All values below are estimates from a machine-learned model of what the named method would give, not calculations or measurements. Some random noise has been added.

Applied to the Cr–Na complex (Cr_i–Na_i) in zinc blende SiGe (modeled as an ordered alloy), ML-HSE06 gives the pairing energy for neutral pair from neutral constituents (positive if bound) as 0.9 eV.
In ML-HSE06, the pair binding energy for neutral defects (> 0 is attractive) associated with the Zr-Pt pair (Zr<sub>Ge</sub>–Pt<sub>i</sub>) in zinc-blende SiGe (chemically ordered alloy) is about 2.67 eV.
Going by ML-HSE06, the pairing energy (positive = bound) for neutral pair from neutral constituents for a bromine-for-germanium substitution adjacent to a barium-for-silicon substitution (Br_Ge–Ba_Si) in zinc-blende Si0.5Ge0.5 (F-43m, ordered alloy phase) should be 3.5 eV.
Method: ML-HSE06; property: binding energy (positive if they attract) (between neutral defects); structure: the manganese–sulfur complex (Mn_{Ge}–Sᵢ) in zinc blende Si₀.₅Ge₀.₅ (an ordered alloy); value: 1.50 eV.
The short answer is that the ML-HSE06 binding energy (neutral pair from neutral constituents, positive = bound) for a Hf–W defect pair (Hf(i)–W(i)) in elemental silicon-I is 1.29 eV.
Using ML-HSE06, we find that the complex binding energy (positive = bound) for neutral pair from neutral constituents for a vanadium interstitial neighboring a fluorine substitutional in silicon-I is about 2.6 eV.
